Estimated by a model fitted to DFT

Formula	Theory	Remark	Interfacial cleavage energy [J/m2]
Ir(001) on B-ended W2B(001) (CuAl2 structure)	ML-estimated r2SCAN+rVV10	this method has passed no lab check, and failed one on pairs that react	5.3